Values estimated by a neural network (not first-principles results).

We ran ML-r²SCAN on Nb on BAs(110) and found that its interface energy is 0.3 J/m². When LaPd$_{3}$ on Si(001) is calculated with ML-r²SCAN, the interface energy is -0.2 J/m². When NiSb$_{2}$ on O-terminated diamond(110) is calculated with ML-r²SCAN, the interface energy is 1.4 J/m². When Ti$_{5}$Ge$_{3}$ on InAlP$_{2}$(110) is calculated with ML-r²SCAN, the interface energy is 0.3 J/m². When Sc$_{3}$Si$_{5}$ on CdSe(0001) is calculated with ML-r²SCAN, the interface energy is -0.8 J/m². We ran ML-r²SCAN on Cr on AlN(0001) and found that its interface energy is 3.2 J/m². When Ru$_{2}$Si on Ga$_{2}$AsSb(110) is calculated with ML-r²SCAN, the interface energy is 0.8 J/m². We ran ML-r²SCAN on VSi$_{2}$ on ZnTe(001) and found that its interface energy is 1.7 J/m².